{"formula": "SiB6As", "sg": "P-1, #2", "xc": "ML-r2SCAN and r2SCAN+rVV10", "εs": 8.9}
{"formula": "SnTaO4", "sg": "Cm, #8", "xc": "ML-DFT-r2SCAN", "εs": 43.6}
{"formula": "K4Hg2PoSe", "sg": "R-3m", "xc": "ML-r2SCAN and r2SCAN+rVV10", "εs": 9.8}
{"formula": "Mg2Ga4O2S5Cl2", "sg": "P3m1", "xc": "ML-r2SCANh", "εs": 8.0}
{"formula": "MgCoF5", "sg": "P-1, #2", "xc": "ML-r2SCAN+U, with HSE06's ε∞", "εs": 6.7}
{"formula": "Li6B6Sb2P", "sg": "P6_3/mmc, #194", "xc": "ML-r2SCAN and r2SCAN+rVV10", "εs": 12.7}
{"formula": "Sr2MoClO3F7", "sg": "P-1", "xc": "ML-DFT-r2SCAN", "εs": 7.1}
{"formula": "GeSbTe", "sg": "Pnna", "xc": "ML-r2SCAN and r2SCAN+rVV10", "εs": 14.8}
{"formula": "BaSr3Al8O16", "sg": "P21/c", "xc": "ML-DFT-r2SCAN", "εs": 9.9}
{"formula": "Ba2GeSb2", "sg": "P2_1/c, #14", "xc": "ML-r2SCAN and r2SCAN+rVV10", "εs": 17.3}
{"formula": "Fr2Cs14LaRh7F48", "sg": "P-1, #2", "xc": "ML-r2SCAN and HSE06", "εs": 6.7}
{"formula": "Ti5Zn3Cu2O15", "sg": "Aem2, #39", "xc": "ML-r2SCANh", "εs": 31.1}
{"formula": "LaFeTeO6", "sg": "P-31c, #163", "xc": "ML-r2SCAN+U and HSE06", "εs": 15.9}
{"formula": "La2WO6", "sg": "P2_12_12_1, #19", "xc": "ML-DFT-r2SCAN", "εs": 24.2}
{"formula": "Na2P2S6", "sg": "P2_1/m, #11", "xc": "ML-DFT-r2SCAN", "εs": 6.7}
{"formula": "hexagonal SmPO4", "xc": "ML-DFT-r2SCAN", "εs": 7.8}